Properties predicted by machine learning for materials that may not exist.

ML-r2SCAN run on ordered LaCu2Ga0.5Al0.5 (P-3m1, no. 164) finished: elastic constant C12 = 61 GPa
ML-r2SCAN run on SnPtMgLi (F-43m, no. 216) finished: elastic constant C12 = 84 GPa
ML-r2SCAN run on cesium tetratitanate (Cs2Ti4O9) (C2/m, no. 12) finished: elastic constant C12 = 41 GPa
ML-r2SCAN run on Sr2N2Te (C2/c, no. 15) finished: elastic constant C12 = 28 GPa
ML-r2SCAN+rVV10 run on In15Mg21Ba2P30 (Amm2, no. 38) finished: elastic constant C12 = 40 GPa
ML-r2SCAN run on Lu3LaO6 (Cmc21) finished: elastic constant C12 = 86 GPa
ML-r2SCAN run on SrMg2Rh (Cmcm) finished: elastic constant C12 = 28 GPa
ML-r2SCAN+U run on Pt2MnV3P6O24 (P1, no. 1) finished: elastic constant C12 = 81 GPa
ML-r2SCAN run on Ca4InSc (P4/mmm) finished: elastic constant C12 = 12 GPa
ML-r2SCAN run on In2Cd2Mg5La2Se13 (P-1, no. 2) finished: elastic constant C12 = 33 GPa
ML-r2SCAN run on ZnN2 (P43212) finished: elastic constant C12 = 88 GPa
ML-r2SCAN run on KDP (KH2PO4) (P2_1, no. 4) finished: elastic constant C12 = 18 GPa
ML-r2SCAN run on Ru3Bi4CuCa3 (I-43m, no. 217) finished: elastic constant C12 = 54 GPa
ML-r2SCAN run on MoSr6Ba8 (R-3, no. 148) finished: elastic constant C12 = 7 GPa
ML-r2SCAN run on ordered In0.75Al0.25P (I-42m, no. 121) finished: elastic constant C12 = 57 GPa
ML-r2SCAN run on ZnGaAl6 (P-42m, no. 111) finished: elastic constant C12 = 58 GPa
ML-r2SCAN run on CsIrSn6 (R-3m) finished: elastic constant C12 = 29 GPa
ML-r2SCAN run on RuRh3Si2 (Pmc2_1, no. 26) finished: elastic constant C12 = 192 GPa
ML-r2SCAN run on OsRe2MoZr2 (Cmcm, no. 63) finished: elastic constant C12 = 195 GPa
ML-r2SCAN run on CuCaAs (P4/nmm, no. 129) finished: elastic constant C12 = 26 GPa
ML-r2SCAN+rVV10 run on Y3F8 (P2_1/c, no. 14) finished: elastic constant C12 = 69 GPa
ML-r2SCAN run on Pd3Ti4Ge (R-3m, no. 166) finished: elastic constant C12 = 133 GPa
ML-r2SCAN+U run on Mn3Ag2F12 (P-1, no. 2) finished: elastic constant C12 = 34 GPa
ML-r2SCAN run on Sn2AlAu8 (C2/m, no. 12) finished: elastic constant C12 = 100 GPa